formula, functional, remark, modulus of elasticity [GPa]
Zr0.56Hf0.42Sr0.02O1.98 glass, ML-r²SCAN+rVV10, a learned potential made the glass, 141